## orthorhombic IrMgSi (space group Pnma, orthorhombic)
ML-DFT (r2SCAN) results
plasma frequency: 4.3 eV

## tetragonal P3Ge (space group P-4m2, tetragonal)
ML-PBEsol + spin-orbit coupling results
resistivity at 300 K: 24 μΩ cm

## rhombohedral elemental bismuth (space group R-3m, rhombohedral), dilute-limit Ti incorporation
ML-r2SCAN+rVV10 results
heat of solution from its element: 1.4 eV

## cubic yttrium hexaboride (110)/monoclinic niobium pentoxide (100) Schottky contact
ML-r2SCAN+rVV10 with HSE06 band edges results
remark: this method failed a lab check
electron barrier: 0.3 eV

## tetragonal Bi3Sr2Ba4As6 (space group P4/mbm, tetragonal)
ML-r2SCAN+rVV10 results
formation energy: -1.1 eV/atom

## NdLuSc2O6 (space group Ibca)
ML-r2SCANh results
remark: 4f levels left out
predicted band gap: 5.1 eV

## (001)-oriented tetragonal Mg5Ta4Hf surface (space group P4/mmm, tetragonal)
ML-DFT (r2SCAN) results
adsorption energy of NH2 by r2SCAN: -1.1 eV

## tetragonal Ba3TiS5 (001) grown on cubic copper tantalum sulfide (100)
ML-r2SCAN+rVV10 with HSE06 band edges results
valence offset (film less substrate): 1.2 eV

## YRhCl6 (space group P-1)
ML-r2SCAN+rVV10 results
bulk modulus: 18 GPa

## tetragonal Ba2ZrO4 (001) grown on monoclinic tantalum oxynitride (11-1)
ML-r2SCAN+rVV10 with HSE06 band edges results
valence offset (film less substrate): 0.6 eV

## orthorhombic MgLiKSb2O7 (space group Pmc21, orthorhombic)
ML-DFT (r2SCAN) results
hole mass: 5 m_e

## cubic Al4CoMn3 (space group Im-3m, cubic)
ML-DFT (r2SCAN) results
resistivity at 300 K: 14 μΩ cm

## AuIn2 (111)–1L zirconium nitride chloride interface
ML-r2SCAN+rVV10 results
unrelaxed work of separation: 0.3 J/m²

## rhombohedral CdV8Zr3 (space group R3m, rhombohedral)
ML-DFT (r2SCAN) results
plasma frequency: 2.2 eV

## Si0.43Sr0.35Ta0.22O1.76 glass
an ML model of a learned potential results
density: 4.5 g/cm³

## orthorhombic Al4CuRhSc2 (space group Amm2, orthorhombic)
ML-DFT (r2SCAN) results
shear modulus: 66 GPa